These calculated values have been blurred a little, so none is exact.

Based on approximate PBE0, the binding energy (positive if they attract) (O_i(-2) + O_i(-2) → O_i–O_i(-4)) for an oxygen–oxygen defect pair (O_i–O_i) in ordered Hf0.5Zr0.5O2 (Pc, No. 7, chemically ordered alloy) (remark: O_i–O_i(-4) may not be converged) is estimated at about 1.02 eV.
As for a vacancy–carbon defect pair (V_Ga–C_Ga) in wurtzite gallium mononitride (P6_3mc, No. 186), the binding energy (positive if they attract) (C_Ga(+1) + v_Ga(+1) → C_Ga–v_Ga(+2)) with approximate r²SCAN comes out at 1.22 eV.
The entry for a titanium–nitrogen defect pair (Ti_Zr–N_O) in m-zirconium oxide records the approximate HSE06 binding energy (positive if they attract) (N_O(-1) + Ti_Zr(0) → N_O–Ti_Zr(-1)) as -0.1 eV.
Approximate r²SCAN binding energy (positive if they attract) (Li_Al(-1) + Mg_Al(-1) → Li_Al–Mg_Al(-2)) for a magnesium–lithium defect pair (Mg_Al–Li_Al) in wurtzite aluminium nitride: -0.51 eV.
The binding energy (positive if they attract) (Fermi level at the host's own trapped hole's level) that approximate HSE06 assigns to a zirconium–titanium defect pair (Zr_Hf–Ti_Hf) in hafnium dioxide (Pca2_1, No. 29) (remark: the host may rearrange around Ti_Hf(+2)) is about -0.4 eV.
For the binding energy (positive if they attract) (Fermi level at the valence band's top) of a hydrogen–magnesium defect pair (H_i–Mg_Ga) in alpha-gallium mononitride, approximate HSE06 yields 0.7 eV.
Our approximate HSE06 estimate of the binding energy (positive if they attract) (Sc_Hf(0) + v_O(+2) → Sc_Hf–v_O(+2)) for a vacancy–scandium defect pair (V_O–Sc_Hf) in polar orthorhombic hafnium dioxide (Pca2_1, No. 29) is about 0.90 eV.
Based on approximate r²SCAN, the binding energy (positive if they attract) (C_Si(+1) + Zr_Si(0) → C_Si–Zr_Si(+1)) for a zirconium–carbon defect pair (Zr_Si–C_Si) in α-quartz silicon(IV) oxide is estimated at about 1.38 eV.
The predicted binding energy (positive if they attract) (F_O(-1) + N_O(-1) → F_O–N_O(-2)) for F on O's site next to N on O's site in HfSiO4 (I41/amd) (remark: the host may rearrange around F_O–N_O(-2); the host may rearrange around F_O(-1)), using approximate PBE0, is 0.07 eV.
The binding energy (positive if they attract) (Fermi level at the valence band's top) for an oxygen–aluminum defect pair (O_C–Al_Si) in 3C-carborundum (remark: Al_Si(0) may not be converged), according to approximate HSE06, is about 1.34 eV.
For reference, the approximate HSE06 binding energy (positive if they attract) (P_S(-1) + v_S(-2) → P_S–v_S(-3)) for P on S's site next to a vacancy of S in 2H-MoS2 (P63/mmc) (remark: P_S–v_S(-3) has its parts in two layers) is -0.74 eV.
Note on an oxygen–hafnium defect pair (O_i–Hf_Al) in corundum (aluminium oxide): binding energy (positive if they attract) (Hf_Al(+1) + O_i(0) → Hf_Al–O_i(+1)) with approximate HSE06 is 0.9 eV.
